Properties predicted by machine learning for real and hypothetical materials (not calculations):

When glassy Sb-S-As (22 at.% S and 20 at.% As, balance Sb) is calculated with ML-r2SCAN+rVV10 (remark: a learned potential made the glass), the density is 5.35 g/cm³. We ran ML-r2SCAN+rVV10 on a (100)-oriented Cl6 K1 V1 surface (space group #82) and found that its ionization energy is 7.60 eV. When Zr2Pd on diamond(110) is calculated with ML-r²SCAN, the interface energy is 2.77 J/m². We ran ML-r²SCAN on Al1 Ta5 (space group #65) and found that its shear modulus is 69 GPa. When Ag1 Co4 Ga1 (space group #216) is calculated with ML-r²SCAN, the predicted band gap is 0.00 eV. We ran ML-HSE06 on O8 Rb1 S2 Tm1 (space group #13) (remark: 4f levels left out) and found that its predicted band gap is 7.91 eV. We ran ML-PBEsol on a (001)-oriented B1 Bi2 Fe4 surface (space group #140) and found that its work function is 4.33 eV. We ran ML-r²SCAN on a (101)-oriented Al1 F1 O4 Sr3 surface (space group #140) (from the bulk band edges) and found that its ionization energy is 5.40 eV. When Zr2Ni on Ge(001) is calculated with ML-r²SCAN, the interface energy is -0.58 J/m². We ran ML-r²SCAN on amorphous Ti61La26Al13 oxide (remark: a learned potential made the glass) and found that its static dielectric constant is 24.6. We ran ML-r2SCAN with HSE06 band edges on Ga on Ti's site in TiO2 (space group I41/amd) (in the growth that favours it most) (remark: further charges may be stable) and found that its formation energy with Fermi level in mid gap is 0.88 eV. When a neutral Se vacancy in Ca8Se7S (space group F-43m) (Se-rich) is calculated with ML-r²SCAN, the formation energy is 4.96 eV.